{"compound": "Pt3Mg on amorphous HfO2", "method": "ML-r2SCAN", "remark": "a learned potential made the glass", "unrelaxed work of separation [J/m²]": 2.36}
{"compound": "amorphous SiO2/HfO2 stack with an oxide layer whose cations are 75% cesium and 25% polonium", "method": "ML-r2SCAN", "remark": "a learned potential made the glass; this method failed a lab check; the HfO2 is largely crystalline", "threshold shift [V]": -1.936}
{"compound": "PbSn0.25Zr0.75O3/PbSn0.75Hf0.25O3 heterojunction, coherently strained to (001)-oriented BaHf0.75Ti0.25O3", "method": "an ML model of a dielectric-dependent hybrid+SOC", "remark": "this method failed a lab check", "electron barrier from the first layer into the second [eV]": -0.02}
{"compound": "triclinic ordered GeTe0.25S0.75", "space_group": "P-1", "system": "N at the Te position, in the growth that favours it most", "method": "ML-r2SCAN+rVV10 with HSE06 band edges", "remark": "further charges may be stable", "formation energy with Fermi level in mid gap [eV]": 1.61}
{"compound": "InAs0.875Sb0.125/In0.5Al0.5P on GaAs(001)", "method": "ML-HSE06+SOC", "remark": "this method failed a lab check", "electron barrier from the first layer into the second [eV]": 0.77}
{"compound": "rhombohedral intermetallic ZrCo9Rh10 (10-14)", "space_group": "R-3m", "method": "ML-r2SCAN+rVV10", "surface energy [J/m²]": 2.64}
{"compound": "tetragonal magnesium cadmium zinc sulfide (Mg2CdZnS4)", "space_group": "I-42m", "system": "Eu at the Mg position, in the growth that favours it most", "method": "ML-r2SCAN with HSE06 band edges", "remark": "further charges may be stable", "formation energy with Fermi level in mid gap [eV]": 1.17}
{"compound": "GaN(0001) covered by ScPd", "method": "ML-r2SCAN", "interface energy [J/m²]": 0.43}
{"compound": "amorphous Mg0.59Zr0.41O1.41", "method": "ML-r2SCAN+rVV10", "remark": "a learned potential made the glass", "formation energy [eV/atom]": -3.28}
{"compound": "orthorhombic Mg2InSbN4", "space_group": "Pmn2_1", "system": "As interstitial, in the growth that favours it most", "method": "ML-r2SCAN with HSE06 band edges", "remark": "further charges may be stable", "formation energy with Fermi level in mid gap [eV]": 4.80}
{"compound": "orthorhombic rubidium lithium niobium telluride (Rb2LiNbTe4)", "space_group": "Fddd", "system": "neutral missing Li atom, Li-rich", "method": "ML-r2SCAN+rVV10", "formation energy [eV]": 2.58}
{"compound": "HfSiS contact to monolayer PdS2", "method": "ML-r2SCAN+rVV10 with HSE06 band edges", "remark": "this method failed a lab check", "electron barrier [eV]": 0.76}
{"compound": "Ba2Mn3SnS3O18", "space_group": "P1", "method": "ML-HSE06", "predicted band gap [eV]": 2.40}
{"compound": "orthorhombic indium aluminum arsenide (In2AlAs3)", "space_group": "C222_1", "method": "ML-HSE06", "electronic permittivity": 10.0}
{"compound": "orthorhombic barium nickel silicide (BaNi2Si2)", "space_group": "Cmcm", "method": "ML-r2SCAN", "plasma frequency [eV]": 3.15}
{"compound": "orthorhombic ZnSnSiO5", "space_group": "Pnnm", "method": "ML-r2SCAN", "static dielectric constant": 8.7}
{"compound": "Y0.5La0.5GaO3/CaGe0.5Sn0.5O3 heterojunction, coherently strained to (001)-oriented AgTaO3", "method": "an ML model of a dielectric-dependent hybrid+SOC", "remark": "this method failed a lab check", "hole barrier from the first layer into the second [eV]": 0.44}
{"compound": "Pb4MgSe5", "space_group": "R-3m", "method": "ML-r2SCAN+rVV10", "static dielectric constant": 91}
{"compound": "Y5Ga4S", "space_group": "I4/m", "system": "(310) surface", "method": "ML-r2SCAN+rVV10", "work function [eV]": 3.63}
{"compound": "orthorhombic Sr4FeSbO8", "space_group": "Cmmm", "method": "ML-HSE06", "electronic permittivity": 3.77}
{"compound": "monoclinic K3VO3Te", "space_group": "P2_1/m", "method": "ML-r2SCAN", "electronic permittivity": 3.22}
{"compound": "ScCo on CdZnTe2(001)", "method": "ML-r2SCAN", "interface energy [J/m²]": 0.11}
{"compound": "GaN(000-1) covered by WIr3", "method": "ML-r2SCAN with HSE06 band edges", "remark": "this method failed a lab check", "electron barrier [eV]": 1.39}
{"compound": "tetragonal Hf5Te4(110) on top of cubic ScPt3(100)", "method": "ML-r2SCAN+rVV10", "remark": "this method failed a lab check", "work of separation [J/m²]": 2.62}